At the ML-r2SCAN+rVV10 with HSE06 band edges level, a K-site vacancy in tetragonal KMgSb (P4/nmm) (in the growth that favours it most) (remark: further charges may be stable) shows a defect formation energy E^f for a mid-gap Fermi level of 0.1 eV.
According to ML-r2SCAN with HSE06 band edges, a Co dopant on a Mg site in monoclinic Mg5CdO6 (C2/m) (in the growth that favours it most) (remark: further charges may be stable) has a defect formation energy E^f for a mid-gap Fermi level of 0.2 eV.
At the ML model of the study of a defect (r2SCAN, against HSE06's band edges) level, an In dopant on a Cd site in tetragonal CdZnSi2As4 (I-4) (remark: further charges may be stable) shows a defect formation enthalpy at mid-gap E_F under the growth conditions most favourable to the defect of 0.3 eV.
According to ML-r2SCAN with HSE06 band edges, Fe on the Cu site in monoclinic Cu2Fe2Se3S (C2) (in the growth that favours it most) (remark: further charges may be stable) has a defect formation energy E^f for a mid-gap Fermi level of 0.4 eV.